Surrogate-model predictions

Crystal & Space group & Method & Result \\
\hline
MnRu3 & P-6m2 & ML-r2SCAN meta-GGA & αV/3 at 300 K 9 10⁻⁶/K \\
LaO₁₂V₃Y₂ & P4̄2m & ML-r2SCAN meta-GGA & αV/3 at 300 K 5 10⁻⁶/K \\
As₃BiGa₄ & P4̄3m & ML-r²SCAN+rVV10 & αV/3 at 300 K 7 10⁻⁶/K \\
spinel MnS₄Sc₂ & - & ML-r²SCAN, quasi-harmonic to first order & direction-averaged linear expansion coefficient αL(300 K) computed with the r2SCAN functional 8 10⁻⁶/K \\
Ni₆P₆RaSr₂ & Pm3̄m & ML-r2SCAN meta-GGA & αV/3 at 300 K 15 10⁻⁶/K \\
LaO₄Ta & P2₁/c & ML-r²SCAN, quasi-harmonic to first order & direction-averaged linear expansion coefficient αL(300 K) computed with the r2SCAN functional 7 10⁻⁶/K \\
GeK₃ & P6₃/mmc & ML-r²SCAN+rVV10, quasi-harmonic to first order & direction-averaged linear expansion coefficient αL(300 K) computed with the r2SCAN functional 31 10⁻⁶/K \\
Cu₂Mn₃Te₄ & Pna2₁ & ML-r²SCAN+rVV10 & αV/3 at 300 K 11 10⁻⁶/K \\